Properties predicted by machine learning for known or invented materials (not first-principles results).

Formula & Space group & System & Method & Remark & Result \\
\hline
R-3m Sb2Te3(0001) on P4/nmm WO3(001) & - & - & ML-r2SCAN+rVV10 & this method failed a lab check & work of separation W_sep 0.29 J/m² \\
CuCdGaS3 & I-42d & (114) surface & ML-r2SCAN+rVV10 & - & γ_surf 0.72 J/m² \\
MnCuSnNaS4 & I-4 & - & ML-r2SCAN+rVV10 & - & bulk modulus B0 51.3 GPa \\
SiSe2 (0 0 1) & P21/c & - & ML-RPBE & - & ΔE_CH3* (RPBE) 1.79 eV \\